Provenance: each value below was estimated by a machine-learned model emulating the named method, and none was calculated or measured. Some random noise has been added.

For a layer of Pb (001) on a substrate of N-terminated Ti3AlN (001) with oxygen at 1.45 monolayer coverage sandwiched between them (remark: not checked against measurements), the work of separation (relaxed separated slabs minus the joined interface, per unit area, with the impurity on its preferred side) at the ML-DFT-r2SCAN level of theory is 0.0 J/m².
With the ML-DFT-r2SCAN functional, the separation energy per unit area (after relaxation, impurity kept on the side that minimizes the energy) for Pt3Sn (111) in contact with PbO (001) across an interface containing hydrogen at an areal density of 10.1 nm^-2 (remark: not checked against measurements) works out to 0.0 J/m².
When the TiN (001)/CaF2 (110) interface with chlorine at a coverage of 0.28 ML (remark: not checked against measurements) is treated with ML-DFT-r2SCAN, the relaxed film-substrate work of separation is 0.3 J/m².
ML-r2SCAN+rVV10 predicts the relaxed work of separation for a film of K (110) on Ta-terminated tungsten carbide-type TaN (0001) with sulfur at 5.0 atoms per nm² at the interface (remark: this method has passed no lab check, and failed one on pairs that react) to be 1.05 J/m².
At the ML-DFT-r2SCAN level, the relaxed work of separation for the interface between Pd (001) and RuO2 (101) containing an amount of aluminum equivalent to 0.45 ML (remark: not checked against measurements) is about 2.1 J/m².
Checked the ML-DFT-r2SCAN relaxed work of adhesion for an overlayer of Zn (0001) on AlF3 (11-20) with a sheet density of 1.2e15 hydrogen atoms per cm² at the buried interface (remark: not checked against measurements) and got about 0.0 J/m².
Within the ML-r2SCAN+rVV10 approximation, the relaxed work of separation (impurity left on the energetically preferred surface) for Pt (111) on tetragonal zirconia-type HfO2 (101) with an amount of carbon equivalent to 0.14 ML between them (remark: this method failed a lab check: a work of adhesion's change between two substrates) takes the value 1.4 J/m².
